Within ML-DFT (r2SCAN), amorphous Zn59Si23Ga16Sn2 oxide (remark: a learned potential made the glass) is found to have a low-frequency dielectric constant of 10.1.
amorphous 64.2SiO2–20.7SrO–11.4ZrO2–3.6Al2O3 (mol%) was studied in ML-DFT (r2SCAN) (remark: a learned potential made the glass), where its low-frequency dielectric constant equals 7.42.
amorphous In37As19W7Se37 was studied in ML-DFT (r2SCAN) (remark: a learned potential made the glass), where its low-frequency dielectric constant equals 21.2.
Within ML-DFT (r2SCAN), amorphous W52Ti31Pb17 oxide (remark: a learned potential made the glass) is found to have a low-frequency dielectric constant of 16.3.
Within ML-DFT (r2SCAN), amorphous Sb46Ge19Te28Se7 (remark: a learned potential made the glass) is found to have a low-frequency dielectric constant of 40.0.
amorphous 65.3Ga2O3–34.7HfO2 (mol%) was studied in ML-DFT (r2SCAN) (remark: a learned potential made the glass), where its low-frequency dielectric constant equals 12.8.
Within ML-DFT (r2SCAN), amorphous 76La2O3–24Bi2O3 (mol%) (remark: a learned potential made the glass) is found to have a low-frequency dielectric constant of 24.7.
Within ML-DFT (r2SCAN), amorphous 71.8ZrO2–17.6Al2O3–10.6SiO2 (mol%) (remark: a learned potential made the glass) is found to have a low-frequency dielectric constant of 17.0.
amorphous Ge11Sb16Te45Se28 was studied in ML-DFT (r2SCAN) (remark: a learned potential made the glass), where its low-frequency dielectric constant equals 25.9.
Within ML-DFT (r2SCAN), amorphous Ta75Nb14Al11 oxide (remark: a learned potential made the glass) is found to have a low-frequency dielectric constant of 17.4.
amorphous 37.7In2O3–26.2Nb2O5–36.1HfO2 (mol%) was studied in ML-DFT (r2SCAN) (remark: a learned potential made the glass), where its low-frequency dielectric constant equals 19.2.
Within ML-DFT (r2SCAN), amorphous 75.1HfO2–15.6La2O3–9.2MgO (mol%) (remark: a learned potential made the glass) is found to have a low-frequency dielectric constant of 20.5.
amorphous 67.8HfO2–17Nb2O5–15.2MgO (mol%) was studied in ML-DFT (r2SCAN) (remark: a learned potential made the glass), where its low-frequency dielectric constant equals 19.6.
amorphous 63.3HfO2–13Sc2O3–23.7SiO2 (mol%) was studied in ML-DFT (r2SCAN) (remark: a learned potential made the glass), where its low-frequency dielectric constant equals 15.1.
Within ML-DFT (r2SCAN), amorphous La41Al32Si27 oxide (remark: a learned potential made the glass) is found to have a low-frequency dielectric constant of 13.6.
amorphous 70.4La2O3–14.8Y2O3–14.8SiO2 (mol%) was studied in ML-DFT (r2SCAN) (remark: a learned potential made the glass), where its low-frequency dielectric constant equals 23.8.
amorphous 71.8HfO2–19.2Y2O3–9Ta2O5 (mol%) was studied in ML-DFT (r2SCAN) (remark: a learned potential made the glass), where its low-frequency dielectric constant equals 19.6.
amorphous Zr0.83Al0.17O0.426N0.993 was studied in ML-DFT (r2SCAN) (remark: a learned potential made the glass), where its low-frequency dielectric constant equals 27.4.
Within ML-DFT (r2SCAN), amorphous Si71Ba16B13 oxynitride with 55% N (remark: a learned potential made the glass) is found to have a low-frequency dielectric constant of 8.2.
amorphous 63.9SiO2–19Al2O3–17Ta2O5 (mol%) was studied in ML-DFT (r2SCAN) (remark: a learned potential made the glass), where its low-frequency dielectric constant equals 6.69.
Within ML-DFT (r2SCAN), amorphous As45S26Te29 (remark: a learned potential made the glass) is found to have a low-frequency dielectric constant of 16.4.
Within ML-DFT (r2SCAN), amorphous In62Sn24Al14 oxide (remark: a learned potential made the glass) is found to have a low-frequency dielectric constant of 15.0.
amorphous Ge34Sb24Si14S28 was studied in ML-DFT (r2SCAN) (remark: a learned potential made the glass), where its low-frequency dielectric constant equals 19.1.
Within ML-DFT (r2SCAN), amorphous 47.3SiO2–18.3Y2O3–34.3HfO2 (mol%) (remark: a learned potential made the glass) is found to have a low-frequency dielectric constant of 11.9.
Within ML-DFT (r2SCAN), amorphous Hf34Si34W22Ge10 oxide (remark: a learned potential made the glass) is found to have a low-frequency dielectric constant of 8.3.
Within ML-DFT (r2SCAN), amorphous Ge24Si31Te27S18 (remark: a learned potential made the glass) is found to have a low-frequency dielectric constant of 14.1.
Within ML-DFT (r2SCAN), amorphous As10S59Te31 (remark: a learned potential made the glass) is found to have a low-frequency dielectric constant of 15.0.
Within ML-DFT (r2SCAN), amorphous Ta0.54Al0.46O1.02N0.68 (remark: a learned potential made the glass) is found to have a low-frequency dielectric constant of 17.0.
Within ML-DFT (r2SCAN), amorphous 69.3HfO2–20.9Ta2O5–9.8Y2O3 (mol%) (remark: a learned potential made the glass) is found to have a low-frequency dielectric constant of 19.2.
Within ML-DFT (r2SCAN), amorphous S42Ag36Ga22 oxide (remark: a learned potential made the glass) is found to have a low-frequency dielectric constant of 9.2.
amorphous 52.1SiO2–21.9La2O3–15.1Ta2O5–11HfO2 (mol%) was studied in ML-DFT (r2SCAN) (remark: a learned potential made the glass), where its low-frequency dielectric constant equals 13.8.
Within ML-DFT (r2SCAN), amorphous Ag45Zr16Ge7Te32 (remark: a learned potential made the glass) is found to have a low-frequency dielectric constant of 21.9.